Surrogate-model predictions for materials that may not exist (not simulated directly)

ML-r2SCAN run on Mg3Cu3Ga8 (Immm) finished: plasma frequency = 5.4 eV
ML-r²SCAN+rVV10 run on bilayer NbRhSe4 (remark: this method failed a lab check) finished: work of separation = 0.35 J/m²
ML-r²SCAN+rVV10 run on amorphous silicon-tellurium-selenium (28 at.% Si, 59 at.% Te and 13 at.% Se) (remark: a learned potential made the glass) finished: density = 4.4 g/cm³
ML-RPBE run on Li2NpPuS4 (Cc), (110) facet finished: adsorption energy of N by RPBE = 0.9 eV
ML-r²SCAN+rVV10 run on Au2Se3 (auric selenide) (P213) (remark: without LO-TO splitting) finished: top optical phonon = 228 cm-1
ML-r²SCAN+rVV10 run on amorphous W/In-doped Y2O3 (13 cation % W and 8 cation % In) (remark: a learned potential made the glass) finished: formation energy = -3.5 eV/atom
ML-r2SCAN run on SrInFe12Co2Rh4 (P2) finished: plasma frequency = 3.5 eV
ML-r²SCAN with HSE06 band edges run on Mg2La deposited on SiGe (110) (remark: this method failed a lab check) finished: electron barrier = 0.6 eV